Within ML-DFT (r2SCAN), La2CoSnO6 (space group P2/m) is found to have an enthalpy of formation of -2.70 eV atom⁻¹.